Approximate values from a learned model for possibly hypothetical materials (not first-principles results):

Calculations on the RuTi<sub>2</sub>(103) surface (I4/mmm) with ML-r²SCAN yield a γ<sub>surf</sub> of 2.3 J/m2.

With ML-r²SCAN, we obtain for the U<sub>2</sub>PtS<sub>4</sub>(010) surface (Fdd2) a γ<sub>surf</sub> of 0.6 J/m2.

With ML-r²SCAN, we obtain for the (111) surface of Mn3Fe4Ge6 (Cmm2) a γ<sub>surf</sub> of 1.3 J/m2.

With ML-r²SCAN, we obtain for the Pt<sub>4</sub>Mg<sub>7</sub>Ca<sub>3</sub>(100) surface (C2/m) a γ<sub>surf</sub> of 0.9 J/m2.

With ML-r²SCAN+rVV10, we obtain for the Na<sub>2</sub>SnB<sub>2</sub>O<sub>6</sub>(11-20) surface (R-3) a γ<sub>surf</sub> of 1.1 J/m2.

Calculations on the (11-21) surface of Ca2Zr6Sn9Ge3 (P-62m) with ML-r²SCAN yield a γ<sub>surf</sub> of 0.9 J/m2.

Calculations on the Fe<sub>8</sub>In<sub>7</sub>Ge<sub>4</sub>(010) surface (Fmmm) with ML-r²SCAN yield a γ<sub>surf</sub> of 0.8 J/m2.

Calculations on the MnZn<sub>3</sub>Se<sub>4</sub>(100) surface (P-43m) with ML-r²SCAN yield a γ<sub>surf</sub> of 0.6 J/m2.

Calculations on the Au<sub>2</sub>TbCa<sub>2</sub>N<sub>2</sub>(01-12) surface (R-3m) with ML-r²SCAN yield a γ<sub>surf</sub> of 0.7 J/m2.

Calculations on the (110) surface of Na4SnTe4 (P-43m) with ML-r²SCAN yield a γ<sub>surf</sub> of 0.2 J/m2.

Calculations on a (10-11)-oriented surface of Cr<sub>2</sub>GaC (chromium gallium carbide) (R-3m) with ML-r²SCAN yield a γ<sub>surf</sub> of 1.8 J/m2.

With ML-r²SCAN, we obtain for the IrSrBaO<sub>4</sub>(102) surface (I4mm) a γ<sub>surf</sub> of 1.1 J/m2.

Calculations on the Ni<sub>4</sub>V<sub>2</sub>HfAs<sub>4</sub>(10-1) surface (Pm) with ML-r²SCAN yield a γ<sub>surf</sub> of 1.4 J/m2.

With ML-r²SCAN, we obtain for the (110) surface of SbZn4 (Cmcm) a γ<sub>surf</sub> of 0.5 J/m2.

With ML-r²SCAN+rVV10, we obtain for the PaHSeBr(11-20) surface (R3m) a γ<sub>surf</sub> of 0.8 J/m2.

Calculations on the WTa<sub>2</sub>Bi<sub>2</sub>Cs<sub>2</sub>O<sub>12</sub>(010) surface (C2/c) with ML-r²SCAN yield a γ<sub>surf</sub> of 0.4 J/m2.

With ML-r²SCAN, we obtain for the (111) surface of Pt13S3 (Fd-3m) a γ<sub>surf</sub> of 1.1 J/m2.

With ML-r²SCAN, we obtain for the (311) surface of HfWMn2 (Fm-3m) a γ<sub>surf</sub> of 3.2 J/m2.

With ML-r²SCAN, we obtain for the (152) surface of Hg2Zn3SeS4 (Imm2) a γ<sub>surf</sub> of 0.4 J/m2.

Calculations on the Mo<sub>3</sub>Ni<sub>2</sub>Ta(01-12) surface (P-3m1) with ML-r²SCAN yield a γ<sub>surf</sub> of 2.7 J/m2.

With ML-r²SCAN, we obtain for the Sc<sub>4</sub>Sr<sub>3</sub>O<sub>9</sub>(011) surface (Amm2) a γ<sub>surf</sub> of 1.2 J/m2.

Calculations on the Ag<sub>2</sub>SiCl<sub>6</sub>(2-1-13) surface (R-3) with ML-r²SCAN+rVV10 yield a γ<sub>surf</sub> of 0.2 J/m2.

With ML-r²SCAN, we obtain for the Ge<sub>2</sub>ZnS<sub>3</sub>(010) surface (Cc) a γ<sub>surf</sub> of 0.3 J/m2.

Calculations on the Al<sub>3</sub>Ba<sub>3</sub>Si<sub>2</sub>(111) surface (Cmcm) with ML-r²SCAN yield a γ<sub>surf</sub> of 0.6 J/m2.